Throughout this document, values are a machine-learned model's estimates of what the named functional would produce, not calculations or measurements. Some random noise has been added.

In estimated HSE, the pairing energy (energy cost of separating the pair) for neutral pair from neutral constituents associated with the Au_{Si}-Ga_{Ge} complex in zinc-blende Si0.5Ge0.5 (F-43m, ordered alloy phase) is 0.7 eV.
The predicted relaxed film-substrate work of separation for Ag(111)/RuO2(110) with a sheet density of 6.8e14 H atoms per cm² between film and substrate (remark: this method has passed no lab check, and failed one on pairs that react), using estimated r2SCAN+rVV10, is 1.2 J/m².
In the case of a vacancy whose nearest neighbours include three Bi and one N in diamond-cubic Ge (Fd-3m) (remark: all defects neutral), the total cluster binding energy from estimated HSE is about 6.9 eV.
Going by estimated HSE, the binding energy (positive if they attract) (between neutral defects) for Si_Ti–Y_Ti in rutile (titanium(IV) oxide) should be 1.08 eV.
The binding energy E_b (> 0 is attractive) for neutral defects obtained with estimated HSE for Y_{Zn}-N_{i} in zincblende ZnS is 3.63 eV.
The entry for the complex formed when the O_i defect joins the vacancy-dopant cluster AsV in diamond cubic Si (Fd-3m) records the estimated HSE trap binding energy (last interstitial only, all species neutral, positive if trapped) as 2.38 eV.
Estimated HSE predicts the cluster binding energy (isolated neutral vacancy and dopants minus the neutral cluster) for a vacancy with two Bi and two Mg on neighbouring lattice sites in diamond-cubic Ge to be about 5.8 eV.
For B-terminated NbB2(0001) covered first with F at a coverage of 1/3 ML and then with Be(0001) (remark: this method has passed no lab check, and failed one on pairs that react), the work of separation (relaxed, with the impurity staying on whichever surface gives the lower energy) at the estimated r2SCAN+rVV10 level of theory is 2.5 J/m².
The entry for the AuCu3 (relaxed from COD 9013496)/Si(100) interface with a single Nb interstitial (remark: an idealized interface) records the estimated r²SCAN segregation energy per dopant atom as -1.40 eV.
For the binding energy (positive if they attract) (between neutral defects) of the C-vacancy pair (C_O–V_O) in ceria (CeO2) (Fm-3m, #225), estimated HSE yields about 1.9 eV.
Note that the estimated HSE binding energy (neutral pair from neutral constituents, > 0 is attractive) for the (As_Ge + Mg_Si) complex in zinc-blende Si0.5Ge0.5 (ordered alloy) is about 1.9 eV.
For La(111) in contact with B-terminated Ta2B(001) across an interface containing N at 10.5 atoms per nm² (remark: not checked against measurements), we find the estimated r²SCAN work of separation (relaxed separated slabs minus the joined interface, per unit area, with the impurity on its preferred side) to be 2.3 J/m².
If estimated HSE is used for the As-La pair (As_{O}–La_{Zr}) in monoclinic ZrO2, the resulting pairing energy for neutral pair from neutral constituents (energy released on pairing) is 0.1 eV.
The estimated HSE E_bind (positive if bound) for neutral pair from neutral constituents for a substitutional C impurity at the Zr site next to a substitutional As impurity at the Zr site in ordered Hf0.5Zr0.5O2 (Pc, No. 7, modeled as an ordered alloy) is 0.3 eV.
Checked the estimated HSE pair binding energy (neutral pair from neutral constituents, isolated defects minus complex) for a complex of iron in an interstitial position and silver in an interstitial position in Si-I and got about 0.4 eV.
The estimated r²SCAN result for the dopant segregation energy (best interface site relative to the semiconductor interior, negative if the interface is preferred) of HfGa3 on Si(110) with one C atom in an interstitial position at the interface (remark: an idealized interface) is -2.5 eV.
